Calculated results with some random noise added

With approximate r2SCAN meta-GGA, we obtain for interstitial Co diffusion in monoclinic hafnium dioxide (P2_1/c) (charge state 0, unpaired electrons: 1) a migration energy in the (1 0 0) plane of 2.42 eV.
With approximate r2SCAN meta-GGA, we obtain for interstitial As diffusion in diamond-cubic silicon (Fd-3m) (charge state +1) (remark: In r2SCAN a form with the displaced host atom further from the guest, or the host further rearranged, lies up to 0.1 eV below the lowest compact form) a barrier to long-range migration in three dimensions of 0.34 eV.
Calculations on interstitial Fe diffusion in bulk 2H-molybdenum(IV) sulfide (P6_3/mmc) (charge state +1, unpaired electrons: 3) with approximate r2SCAN meta-GGA yield a migration energy in the (0 0 1) plane of 0.44 eV.
With approximate HSE06 hybrid DFT, we obtain for interstitial Ti diffusion in zinc-blende ZnSe (F-43m) (charge state +1, unpaired electrons: 3) (remark: The search reached its limit of time before it had tried every likely hop, so a lower path is likelier than usual; If the spin changes on the way, to 1 unpaired electrons, the barrier in r2SCAN could be as low as 1.28 eV) a barrier to long-range migration in three dimensions of 1.41 eV.
With approximate r2SCAN meta-GGA, we obtain for interstitial Ti diffusion in orthorhombic yttrium trifluoride (Pnma) (charge state +4) a migration barrier along [0 1 0] of 1.49 eV.
With approximate r2SCAN meta-GGA, we obtain for the Sn–vacancy pair moving on the Ga sublattice in β-gallia (C2/m) (charge state -2) (remark: r2SCAN's barrier changed by -0.33 eV from the smaller supercell to the larger, so it may not be converged in the cell's size) a migration barrier along [0 1 0] of 2.44 eV.
With approximate r2SCAN meta-GGA, we obtain for interstitial P diffusion in rock-salt magnesia (Fm-3m) (charge state +3) a barrier to long-range migration in three dimensions of 2.17 eV.
Calculations on interstitial H diffusion in zinc-blende gallium antimonide (F-43m) (charge state -1) with approximate HSE06 hybrid DFT yield a barrier to long-range migration in three dimensions of 0.58 eV.
With approximate HSE06 hybrid DFT, we obtain for the Sc–vacancy pair moving on the Ga sublattice in wurtzite gallium(III) nitride (P6_3mc) (charge state -3) a migration energy in the (0 0 1) plane of 2.71 eV.
With approximate r2SCAN meta-GGA, we obtain for interstitial B diffusion in 3C-silicon carbide (F-43m) (charge state +3) a barrier to long-range migration in three dimensions of 3.05 eV.
With approximate r2SCAN meta-GGA, we obtain for interstitial Ti diffusion in zinc-blende ZnTe (F-43m) (charge state +2, unpaired electrons: 2) a barrier to long-range migration in three dimensions of 1.9 eV.
Calculations on interstitial Ni diffusion in zinc-blende boron nitride (F-43m) (charge state +2, unpaired electrons: 2) with approximate r2SCAN meta-GGA yield a barrier to long-range migration in three dimensions of 1.11 eV.
Calculations on interstitial Ar diffusion in fluorite-type calcium fluoride (Fm-3m) (charge state 0) with approximate HSE06 hybrid DFT yield a barrier to long-range migration in three dimensions of 0.93 eV.
Calculations on Br migration by the interstitial mechanism in GaP (F-43m) (zinc-blende, charge +1) with approximate HSE06 hybrid DFT yield a barrier to long-range migration in three dimensions of 1.28 eV.
Calculations on the Ga–vacancy pair moving on the Co sublattice in fluorite-type cobalt disilicide (Fm-3m) with approximate r2SCAN meta-GGA yield a barrier to long-range migration in three dimensions of 2.95 eV.
Calculations on interstitial B diffusion in α-quartz germanium oxide (P3_121) (charge state +1) with approximate r2SCAN meta-GGA yield a barrier to long-range migration in three dimensions of 2.68 eV.
With approximate r2SCAN meta-GGA, we obtain for N migration by the interstitial mechanism in SiO2 (P3221) (α-quartz, charge -3) (remark: r2SCAN's barrier changed by +0.39 eV from the smaller supercell to the larger, so it may not be converged in the cell's size; In r2SCAN another form that isn't compact lies up to 0.2 eV below the one that the barrier counts from; The lowest form's or the saddle's largest moves, in the smaller cell and then in HSE06, add up to over 0.8 Å, so HSE06's value is less sure) a barrier to long-range migration in three dimensions of 1.64 eV.
Calculations on interstitial Mo diffusion in bulk 2H-tungsten disulphide (P6_3/mmc) (charge state 0) with approximate r2SCAN meta-GGA (remark: r2SCAN's barrier changed by -0.24 eV from the smaller supercell to the larger, so it may not be converged in the cell's size; In r2SCAN, at the lowest form or the saddle, the supercell's whole layers have slid past each other by 0.3 Å, which one atom in a real crystal can't cause, so the real barrier may differ) yield a migration energy in the (0 0 1) plane of 0.26 eV.
With approximate r2SCAN meta-GGA, we obtain for the Ga–vacancy pair moving on the Zn sublattice in wurtzite zinc(II) oxide (P6_3mc) (charge state -1) a migration energy in the (0 0 1) plane of 1.45 eV.
Calculations on interstitial Fe diffusion in hexagonal lanthanum(III) oxide (P-3m1) (charge state +1, unpaired electrons: 3) with approximate r2SCAN meta-GGA yield a migration energy in the (0 0 1) plane of 1 eV.
Calculations on interstitial Ti diffusion in bixbyite yttrium(III) oxide (Ia-3) (charge state +2, unpaired electrons: 2) with approximate r2SCAN meta-GGA yield a barrier to long-range migration in three dimensions of 1.99 eV.
Calculations on interstitial P diffusion in wurtzite aluminum nitride (P6_3mc) (charge state -1) with approximate r2SCAN meta-GGA yield a barrier to long-range migration in three dimensions of 1.41 eV.
With approximate HSE06 hybrid DFT, we obtain for interstitial Sb diffusion in rhombohedral lithium tantalate (R3c) (charge state +3) a migration energy in the (0 0 1) plane of 4.3 eV.
Calculations on the Ta–vacancy pair moving on the Mo sublattice in bcc molybdenum (Im-3m) with approximate r2SCAN meta-GGA yield a barrier to long-range migration in three dimensions of 1.13 eV.
Calculations on interstitial Ag diffusion in monoclinic zirconium oxide (P2_1/c) (charge state +2, unpaired electrons: 1) with approximate r2SCAN meta-GGA yield a barrier to long-range migration in three dimensions of 2.97 eV.
With approximate HSE06 hybrid DFT, we obtain for the Cl–vacancy pair moving on the O sublattice in wurtzite beryllia (P6_3mc) (charge state +3) (remark: The guest and the vacancy have formal charges of one sign, so they may repel, and be kept together only by the definition) a migration energy in the (0 0 1) plane of 2.58 eV.
Calculations on Si migration by the vacancy mechanism in Al2O3 (C2/m) (θ-phase, on Al's site, paired with a vacancy of Al, charge -2) with approximate r2SCAN meta-GGA yield a migration barrier along [0 1 0] of 3.05 eV.
Calculations on interstitial N diffusion in zircon-type hafnium orthosilicate (I4_1/amd) (charge state -3) with approximate HSE06 hybrid DFT yield a migration barrier along [0 1 0] of 1.61 eV.
Calculations on the Zr–vacancy pair moving on the Y sublattice in rhombohedral yttrium oxyfluoride (R-3m) (charge state -2) with approximate HSE06 hybrid DFT (remark: In r2SCAN the search met a form with two or more host atoms on other elements' sites, 3.0 eV under the path's top) yield a migration energy in the (0 0 1) plane of 3.67 eV.
Calculations on interstitial La diffusion in zinc-blende cadmium telluride (F-43m) (charge state +3) with approximate HSE06 hybrid DFT (remark: The lowest form's or the saddle's largest moves, in the smaller cell and then in HSE06, add up to over 0.8 Å, so HSE06's value is less sure) yield a barrier to long-range migration in three dimensions of 0.91 eV.
Calculations on the B–vacancy pair moving on the Si sublattice in fluorite-type nickel disilicide (Fm-3m) with approximate r2SCAN meta-GGA yield a barrier to long-range migration in three dimensions of 1.48 eV.
With approximate r2SCAN meta-GGA, we obtain for interstitial P diffusion in ordered crystalline IGZO (P2/m) (charge state +5) (remark: In r2SCAN a form with the displaced host atom further from the guest, or the host further rearranged, lies up to 0.3 eV below the lowest compact form) a migration barrier along [0 1 0] of 2.86 eV.